Estimates, from a fitted model

Columns: ML-estimated bandgap [eV]; ML-estimated melting point [K]; ML-estimated formation enthalpy [eV/atom]; ML-estimated Young's modulus [GPa]; ML-estimated high-frequency permittivity
In₀.₈₈Ga₀.₁₂P: 1.51, 1266, -0.37, 90, 9.3
chalcopyrite SnMgSb₂: 0.70, 780, -0.21, 45, 11.9
CdBaSiO₄: 4.46, 1724, -2.77, 90, 3.23
K₂Si₈S₁₇: 3.65, 1005, -0.96, 34, 4.42
Rb3Cr2As3S12: 1.44, 845, -0.70, 28, 5.2
HgCs₂Ge₃S₈: 2.92, 913, -0.75, 28, 4.53
BaMgAl2Se5: 3.29, 1328, -1.49, 51, 5.1
LiRuS₂O₇: 2.27, 882, -1.54, 66, 3.19
KHoTe2: 2.36, 1595, -1.58, 46, 6.0
Sr₀.₀₆Mg₀.₉₄GeO₃: 5.62, 1745, -2.52, 240, 3.20
Mn0.4Zn0.6PS3: 2.78, 1016, -0.65, 44, 5.9
Sm₂SrO₄ (I4̄3d, No. 220): 4.97, 2375, -3.58, 150, 4.06
GeSiSe₃: 1.92, 840, -0.44, 32, 7.5
Al₀.₀₁Cd₀.₉₅Te₀.₉₉Sb₀.₀₅: 1.41, 1173, -0.47, 37, 7.6
K₂TaAgS₃.₆Se₀.₄: 2.61, 1009, -1.12, 22, 4.20
Se3SnTi0.2Zr0.8: 0.86, 1200, -1.03, 45, 11.5
SrYCuTe3: 1.38, 1439, -1.37, 50, 8.0
NbLiSe₂O₇: 3.80, 1001, -1.73, 76, 4.23
Li₂Ti₄.₈Sn₁.₂O₁₃: 3.43, 1604, -2.92, 170, 4.63
Al₀.₀₈In₀.₉₂P: 1.55, 1268, -0.37, 90, 9.1
BiRbGe₂S₆: 2.12, 964, -0.62, 35, 6.1
PtTl₂Si₃S₈: 2.01, 1017, -0.72, 33, 5.8
Ga₂Sr₃P₄ (Pnnm, No. 58): 1.59, 1537, -1.00, 80, 8.3
Cs1.88Na0.12PtCl6: 2.14, 781, -1.47, 17, 3.10